Machine-learning estimates, not calculations

cubic CoSi(110)/tetragonal Mo2N(001); estimated r2SCAN+rVV10; work of separation: 3.26 J/m²
monoclinic CoGe(100)/rhombohedral KBrO3(11-20); estimated r2SCAN+rVV10 (remark: this method failed a lab check: work of separation); work of separation: 1.36 J/m²
hexagonal WC(10-10)/hexagonal HfB2(10-11); estimated r2SCAN+rVV10; work of separation: 4.33 J/m²
hexagonal SrPd5(10-10)/B2 LiTl(100); estimated r2SCAN+rVV10; work of separation: 2.76 J/m²
P4/mbm Nb3Si2(100) on Fm-3m Pt(100); estimated r2SCAN+rVV10; work of separation: 5.59 J/m²
Be(0001) on a B-terminated ScB2(11−21) substrate; estimated r2SCAN+rVV10 (remark: this method has passed no lab check, and failed one on pairs that react); work of separation: 3.71 J/m²
orthorhombic RuB2(100)/orthorhombic NiSi(111); estimated r2SCAN+rVV10; work of separation: 3.45 J/m²
hexagonal Pt2B(0001)/B3 AlSb(111)B; estimated r2SCAN+rVV10 (remark: this method failed a lab check: work of separation); work of separation: 2.53 J/m²
fcc Cu(111)/cubic LaMg(100); estimated r2SCAN+rVV10; work of separation: 2.46 J/m²
tetragonal LiOH(001)/tetragonal PrOCl(001); estimated r2SCAN+rVV10; work of separation: 0.2 J/m²
orthorhombic WP2(010)/hexagonal CuS(0001); estimated r2SCAN+rVV10; work of separation: 1.22 J/m²
WC-type ZrTe(11-20)/hexagonal Sc5Si3(0001); estimated r2SCAN+rVV10; work of separation: 2.05 J/m²
cubic ScPt3(100)/hexagonal TiB2(10-12); estimated r2SCAN+rVV10; work of separation: 4.67 J/m²
Ag(111) on SrMoO4(001) (scheelite structure); estimated r2SCAN+rVV10 (remark: this method failed a lab check: a work of adhesion's change between two substrates); work of separation: 0.49 J/m²
B1 KF(100)/cubic RuS2(100); estimated r2SCAN+rVV10; work of separation: 0.4 J/m²
rhombohedral PdCoO2(01-12)/cubic SrHg(110); estimated r2SCAN+rVV10; work of separation: 2.12 J/m²